Crystal & Theory & Remark & Work of separation (WoS) [J/m2] \\
\hline
Fddd RuAl$_2$(101) on P4$_2$/mnm SnO$_2$(101) & ML-r²SCAN+rVV10 & this method failed a lab check & 3.15 \\
F-43m NiMnSb(111) on P63mc GaN(10-10) & ML-r²SCAN+rVV10 & this method failed a lab check & 2.27 \\
F-43m CuBr(100) on I4/m Nb5Te4(110) & ML-r²SCAN+rVV10 & this method failed a lab check & 0.66 \\
Pnnm NiSb$_2$(110) on Fm-3m Li$_2$Te(111) & ML-r²SCAN+rVV10 & this method failed a lab check & 0.40 \\